Surrogate-model predictions for real and hypothetical materials

With ML-r²SCAN+rVV10, we obtain for amorphous In$_{0.78}$Si$_{0.12}$Ti$_{0.1}$O$_{1.61}$ (remark: a learned potential made the glass) a Young's modulus of 104 GPa.